All values below are estimates from a machine-learned model of what the named method would give, not calculations or measurements. Some random noise has been added.

Next is an extra Mn atom between lattice sites in the first coordination shell of one As atom in place of a host N atom in orthorhombic Si2N2O, where ML-predicted HSE06 puts the binding energy (separated minus paired, all defects neutral) at 0.9 eV.
The association energy (energy released on pairing, with all species neutral) obtained with ML-predicted HSE06 for substitutional O on the Se site as a nearest neighbour of Na at an interstitial site in ZnSe is about 0.7 eV.
We report the ML-predicted HSE06 pair binding strength (energy by which the neutral pair lies below its separate neutral constituents) for the O_Si substitutional defect as a nearest neighbour of a single Au interstitial in SiGe, ordered as zinc blende (the real alloy is random) as about 2.4 eV.
For a defect pair in ZnO with one Pt atom in place of a host Zn atom next to Na on the Zn sublattice, ML-predicted HSE06 gives the association energy (energy released on pairing, with all species neutral) as 2.51 eV.
For germanium containing the Ta_i defect attached to a dopant-vacancy complex of composition Sb4V (remark: all defects neutral), ML-predicted HSE06 gives the stepwise interstitial binding energy as about 1.4 eV.
Next is a single Fe interstitial at the boundary between Si(001) and a film of NiGe (remark: an idealized interface), where ML-predicted r2SCAN puts the dopant segregation energy (best interface site relative to the semiconductor interior, negative if the interface is preferred) at -2.92 eV.
